# Estimates from a network trained on simulations for real and hypothetical materials

triclinic Fr4Ga8Hg2Se13 (P-1) by ML-r²SCAN+rVV10 → bulk modulus 20.6 GPa
orthorhombic Ti5MoGa2 (Ibam) by ML-r²SCAN → formation energy -0.32 eV/atom
cubic Ba4Sb6O19 (I23) by ML-r²SCAN → bulk modulus 103 GPa
tetragonal Sr3RuN5 (I4/mcm), (100) surface plane by ML-r²SCAN+rVV10 → work function 2.21 eV
Ca5Sb3 in contact with 6H-SiC(0001) by ML-r²SCAN → interface energy 1.84 J/m²
MAX-phase V2GaC(0001) on a triclinic In4Sn3O12(001) substrate by ML-r²SCAN+rVV10 with HSE06 band edges (remark: this method failed a lab check) → electron barrier -0.63 eV
monoclinic NiWO3 (C2/m) by ML-r²SCAN (remark: without LO-TO splitting) → highest zone-center phonon frequency 789 cm-1
As2Se3 (P21/c), Sn on As's site by ML-r²SCAN+rVV10 with HSE06 band edges (remark: further charges may be stable) → transition level above valence band (0/-1) 0.74 eV